Surrogate-model predictions for real and hypothetical materials (not calculations):

ML-r2SCAN+rVV10 with HSE06 band edges predicts that Pnma CaH2(001) on P63/mmc CuAlO2(10-10) has a VBM of CaH<sub>2</sub> relative to CuAlO<sub>2</sub> of -0.19 eV. ML-r2SCAN+rVV10 with HSE06 band edges gives the cubic CuI(110)/CsGeI<sub>3</sub>(11-20) interface a VBM of CuI relative to CsGeI<sub>3</sub> of 0.07 eV. ML-r2SCAN+rVV10 with HSE06 band edges predicts that the cubic GaN(110)/Pb<sub>2</sub>ZrTiO<sub>6</sub>(110) [perovskite (100)] interface has a VBM of GaN relative to Pb<sub>2</sub>ZrTiO<sub>6</sub> of 0.45 eV. ML-r2SCAN+rVV10 with HSE06 band edges gives the Gd<sub>2</sub>Ti<sub>2</sub>O<sub>7</sub>(110)/hexagonal MoTe<sub>2</sub>(0001) interface (remark: 4f levels left out) a VBM of Gd<sub>2</sub>Ti<sub>2</sub>O<sub>7</sub> relative to MoTe<sub>2</sub> of -1.98 eV. ML-r2SCAN+rVV10 with HSE06 band edges gives the Sr<sub>2</sub>NBr(10-11)/SrTiO<sub>3</sub>(100) interface a VBM of Sr<sub>2</sub>NBr relative to SrTiO<sub>3</sub> of 2.09 eV. ML-r2SCAN+rVV10 with HSE06 band edges gives Pnma SrCO3(100) on I4/mmm Ba2ZnN2(110), fit 2 a VBM of SrCO<sub>3</sub> relative to Ba<sub>2</sub>ZnN<sub>2</sub> of -3.52 eV. ML-r2SCAN+rVV10 with HSE06 band edges gives the KHgF<sub>3</sub>(110)/Cs<sub>2</sub>P<sub>3</sub>(111) interface a VBM of KHgF<sub>3</sub> relative to Cs<sub>2</sub>P<sub>3</sub> of -1.99 eV. ML-r2SCAN+rVV10 with HSE06 band edges predicts that the TlSe(100)/CuGaS<sub>2</sub>(110) interface has a VBM of TlSe relative to CuGaS<sub>2</sub> of 0.18 eV. ML-r2SCAN+rVV10 with HSE06 band edges predicts that the Si<sub>2</sub>N<sub>2</sub>O(010)/SrBiO<sub>3</sub>(10-1) interface has a VBM of Si<sub>2</sub>N<sub>2</sub>O relative to SrBiO<sub>3</sub> of -0.97 eV. ML-r2SCAN+rVV10 with HSE06 band edges predicts that Fm-3m KI(110) on Cmce Ba5Sb4(001) has a VBM of KI relative to Ba<sub>5</sub>Sb<sub>4</sub> of -3.34 eV. ML-r2SCAN+rVV10 with HSE06 band edges predicts that R-3c LaAlO3(11-20) on P-3m1 SnS2(0001) has a VBM of LaAlO<sub>3</sub> relative to SnS<sub>2</sub> of -0.19 eV. ML-r2SCAN+rVV10 with HSE06 band edges predicts that the RbCl(100)/ZrSe<sub>2</sub>(0001) interface has a VBM of RbCl relative to ZrSe<sub>2</sub> of -1.19 eV. ML-r2SCAN+rVV10 with HSE06 band edges predicts that the MgF<sub>2</sub>(101)/cubic LaAlO<sub>3</sub>(110) interface, fit 2 has a VBM of MgF<sub>2</sub> relative to LaAlO<sub>3</sub> of -2.80 eV. ML-r2SCAN+rVV10 with HSE06 band edges gives Fm-3m LaN(100) on R-3c LaAlO3(01-12), fit 3 a VBM of LaN relative to LaAlO<sub>3</sub> of 2.20 eV. ML-r2SCAN+rVV10 with HSE06 band edges gives the NaF(100)/GaBO<sub>3</sub>(10-14) interface a VBM of NaF relative to GaBO<sub>3</sub> of -0.84 eV. ML-r2SCAN+rVV10 with HSE06 band edges gives the BaTe<sub>2</sub>(112)/InGaSb<sub>2</sub>(100) [zincblende (110)] interface a VBM of BaTe<sub>2</sub> relative to InGaSb<sub>2</sub> of -0.38 eV. ML-r2SCAN+rVV10 with HSE06 band edges gives the YNiSb(100)/MgO<sub>2</sub>H<sub>2</sub>(0001) interface a VBM of YNiSb relative to MgO<sub>2</sub>H<sub>2</sub> of 4.56 eV. ML-r2SCAN+rVV10 with HSE06 band edges predicts that Fm-3m Na2S(110) on P63/mmc WSe2(0001) has a VBM of Na<sub>2</sub>S relative to WSe<sub>2</sub> of -0.52 eV. ML-r2SCAN+rVV10 with HSE06 band edges gives the ZrSe<sub>3</sub>(101)/cubic ZrO<sub>2</sub>(111) interface a VBM of ZrSe<sub>3</sub> relative to ZrO<sub>2</sub> of 2.81 eV. ML-r2SCAN+rVV10 with HSE06 band edges predicts that the MnTe(10-10)/Al<sub>4</sub>C<sub>3</sub>(0001) interface has a VBM of MnTe relative to Al<sub>4</sub>C<sub>3</sub> of -0.52 eV. ML-r2SCAN+rVV10 with HSE06 band edges predicts that the BaTe<sub>2</sub>(101)/cubic CdSe(110) interface has a VBM of BaTe<sub>2</sub> relative to CdSe of 1.02 eV. ML-r2SCAN+rVV10 with HSE06 band edges predicts that the Ca<sub>3</sub>GeO(001)/Ge(100) interface, fit 4 has a VBM of Ca<sub>3</sub>GeO relative to Ge of 0.18 eV. ML-r2SCAN+rVV10 with HSE06 band edges gives Pnma La2TiO5(001) on F-43m GaN(110) a VBM of La<sub>2</sub>TiO<sub>5</sub> relative to GaN of -1.37 eV. ML-r2SCAN+rVV10 with HSE06 band edges predicts that P4/nmm ThOS(001) on P-3m1 CaCd2Sb2(0001) has a VBM of ThOS relative to CaCd<sub>2</sub>Sb<sub>2</sub> of -2.35 eV.